# Machine-learning estimates for materials that may not exist (not simulated directly)

crystal	space group	system	functional	remark	result
AgTc deposited on a-Al₂O₃	-	-	ML-r2SCAN	a learned potential made the glass	work of separation W_sep without relaxation 0.60 J m-2
amorphous Zn72Hf24Ti4 oxide	-	-	ML-r²SCAN+rVV10	a learned potential made the glass	E 103 GPa
Ti₃Ir₂SnO	Fd3̄m	(100) surface plane	ML-r2SCAN	-	electron work function 3.58 eV
Pr5Mg3	I4/mcm	-	ML-r2SCAN	-	formation energy per atom -0.04 eV atom⁻¹
Sr3CrO5	C2	-	ML-r²SCAN+U	-	shear modulus μ 56 GPa
Li4TaNb3O12	R3	Ti on Nb's site	an ML model of the study of a defect (r²SCAN, against HSE06's band edges)	further charges may be stable	defect formation energy (DFE) with E_F at the center of the band gap, under defect-favoring growth conditions -0.10 eV
In0.6875Ga0.3125As0.75P0.25/In0.5Al0.375Ga0.125As on InP(001)	-	-	ML-HSE06 with spin–orbit coupling	this method failed a lab check	electron barrier from the first layer into the second layer 0.35 eV
a-Al₀.₇Si₀.₃O₀.₃₇N₀.₈₆ gate dielectric on Ge	-	-	ML-r²SCAN with hybrid band edges	a learned potential made the glass; this method failed a lab check	CBO (barrier for electrons) 2.27 eV
HgZnSi₂As₄	I4̄	Ag_Hg	an ML model of the study of a defect (r²SCAN, against HSE06's band edges)	further charges may be stable	defect formation energy (DFE) with E_F at the center of the band gap, under defect-favoring growth conditions 0.15 eV
CdSn₆Pd₂O₁₅	P1	-	ML-r²SCAN+rVV10	-	m_h 7.6 m_0
AgInF4	Cmcm	-	ML-r2SCAN	-	predicted bandgap energy 1.51 eV
Ba2MnMoO6	P21/c	-	ML-HSE06	-	high-frequency dielectric constant 4.87
Lu on diamond(001)	-	-	ML-r²SCAN with HSE06 band edges	this method failed a lab check	Φ_Bn 4.25 eV
Cmcm TaB(010) on F-43m ZnS(110)	-	-	ML-r²SCAN+rVV10 with HSE06 band edges	this method failed a lab check	Φ_Bn 1.18 eV
Cs₆Mg₉Se₈S₄	P4₃32	temperature: 300 K	ML-r²SCAN+rVV10	-	lattice thermal conductivity κ_pure of isotopically pure material 0.74 W/m·K
CeScMn₂Si₂	P4/nmm	-	ML-r2SCAN	-	bulk elastic modulus 78 GPa
ordered CdTe₀.₂₅S₀.₇₅	P4̄3m	Cdᵢ migration, ion charge: 2, path: the easiest	ML-r²SCAN+rVV10 on a learned potential's paths	-	barrier height for migration 0.42 eV
Y₂HfCo₃	R3̄m	(022̄1) surface plane	ML-r2SCAN	-	surface energy per unit area 1.64 J m-2
film of TiB on ZnO(0001)	-	-	ML-r²SCAN with HSE06 band edges	this method failed a lab check	Φ_Bn -0.65 eV
Ba₃W₂O₉	R3̄c	-	ML-HSE06	without LO-TO splitting	highest optical phonon frequency at Γ 888 cm^-1
interface of Si₀.₉₀₆₂₅Ge₀.₀₉₃₇₅ with Si₀.₉₃₇₅Sn₀.₀₆₂₅ grown on Si₀.₁₂₅Ge₀.₈₇₅(001)	-	-	ML-HSE06 with spin–orbit coupling	this method failed a lab check	hole barrier from the first layer into the second layer -0.02 eV
Na₃Ce₂AcS₆	C2/m	-	ML-HSE06	-	high-frequency dielectric constant 4.25
MgCu₂As₄SeO₁₅	Cmce	-	ML-r²SCAN+U+rVV10	-	electron effective mass m* 3.1 m_0
monoclinic HfS₃(001)/TiO₂(110) [P4₂/mnm]	-	-	ML-r²SCAN+rVV10 with HSE06 band edges	-	hole barrier from the film into the substrate 1.49 eV
Y₁₅P₂	R3̄	(213̄1) surface plane	ML-r²SCAN+rVV10	-	surface energy per unit area 1.17 J m-2
NbIn₃	I4/mmm	(103) surface plane	ML-r2SCAN	-	surface energy per unit area 1.05 J m-2
amorphous Ni67Zr18Ba15 oxynitride with 19% N	-	-	ML-r²SCAN+rVV10	a learned potential made the glass	E 82 GPa
Rb₃NaIrO₆	R3̄c	-	ML-r2SCAN	-	predicted bandgap energy 0.12 eV
interface of β-Ga₂O₃ with β-Al₀.₂₅Ga₁.₇₅O₃ grown on β-Al₁.₂₅In₀.₂₅Ga₀.₅O₃(010)	-	-	an ML model of a dielectric-dependent hybrid with spin–orbit coupling	this method failed a lab check	hole barrier from the first layer into the second layer -0.03 eV
BiPo₂O₅F	P3m1	-	ML-HSE06	-	predicted bandgap energy 2.94 eV
RbNiI₃	P6₃/mmc	-	ML-r²SCAN+U+rVV10	-	m_h 1.12 m_0
a-Ge₀.₄₆Ta₀.₃₉Y₀.₁₅O₀.₉₁N₀.₈₀₇	-	-	ML-r²SCAN+rVV10	a learned potential made the glass	energy of formation -1.82 eV atom⁻¹